These calculated values have been blurred a little, so none is exact

monoclinic hafnium oxide, magnesium-on-hafnium substitution adjacent to a niobium-on-hafnium substitution (Mg_Hf–Nb_Hf) / approximate HSE06 (remark: the host may rearrange around Mg_Hf–Nb_Hf(+1)) / (+/−) CTL above the VBM: 0.97 eV